Surrogate-model predictions

1. cubic Y2O3 (Ia-3), O vacancy immediately neighbouring the K-on-Y substitution: ML-HSE06 binding energy of the pair in charge state +2 1.01 eV
2. 4H-SiC (P63mc), nearest-neighbor pair of S replacing a C atom and As replacing a Si atom: ML-HSE06 (remark: shallow levels aren't counted) position of the +3/+2 level above the VBM 1.29 eV
3. alpha-quartz SiO2, Na substituting for Si next to a Na atom at an interstitial site: ML-predicted HSE06 binding energy with the Fermi level at the valence band's top -0.04 eV
4. diamond (C), nearest-neighbor pair of interstitial H and interstitial Fe: ML-HSE06 complex binding energy with E_F at the valence band's top -0.09 eV
5. β-Si3N4, 1NN complex of one Li atom in an interstitial position with an empty N lattice site: ML-predicted HSE06 (remark: shallow levels aren't counted) transition level above valence band (+2/0) 1.82 eV
6. silicon, carbon atom at an interstitial site next to a Mn_i interstitial: estimated HSE06 fixed-charge binding energy (q = +1) 2.13 eV
7. orthorhombic Si2N2O, Ga_Si substitutional defect and the Ca_Si substitutional defect on neighbouring sites: ML-predicted HSE06 (remark: shallow levels aren't counted) -2/-3 level below the conduction band minimum 3.27 eV
8. alpha-quartz GeO2 (P3121), N on the O site paired with a Ti atom occupying a Ge site: ML-predicted HSE06 binding energy, neutral complex from neutral partners -0.24 eV
9. wurtzite GaN (P63mc), nearest-neighbour pair of the Hf-on-Ga substitution and the As_Ga substitutional defect: estimated HSE06 binding energy with pair and constituents neutral 0.45 eV
10. Al2O3 (R-3c), interstitial Nb atoms in charge state +2, corundum: surrogate HSE06 energy barrier for diffusion (excluding formation) 3.04 eV
11. ferroelectric orthorhombic HfO$_{2}$, nitrogen interstitial defect complexed with a vanadium interstitial defect: ML-HSE (remark: shallow levels aren't counted) (3-/4-) charge transition level above the VBM 5.86 eV
12. rutile SnO2, Sr at a site normally held by Sn as a nearest neighbour of a single Ca atom replacing Sn: surrogate HSE06 binding energy (attraction positive) for Ca_Sn(-1) + Sr_Sn(0) → Ca_Sn–Sr_Sn(-1) 1.45 eV